Estimates, from a fitted model

InZn3 (RT): ML-estimated enthalpy of formation ΔH_f = 0.03 eV/atom
Sr$_2$CeRuO$_6$ datasheet
ML-estimated formation enthalpy per atom (typ.): -2.82 eV/atom
Answer: the room-temperature ML-estimated room-temperature thermal conductivity of Pmmn FeBrO is 7.5 W/(m K).
V1.95Cr0.05MoS6 — ML-estimated specific electrical resistance: 300 μΩ cm